# Values estimated by a neural network for real and hypothetical materials (not first-principles results)

ML-RPBE run on ZrTi3Co4 in R-3m, (01-18) surface finished: RPBE ΔE_ads(*O) = -2.43 eV
ML-r2SCAN+rVV10 run on Hg3Ga2S6 in R3 finished: hole effective mass = 1.23 m0
ML-HSE06 run on SrMg2O3 in Immm, (101) surface, from the bulk band edges finished: VBM depth below vacuum = 4.19 eV
ML-r2SCAN+rVV10 run on PtPSe₃ (2L) (remark: this method failed a lab check) finished: ideal work of separation = 0.301 J/m2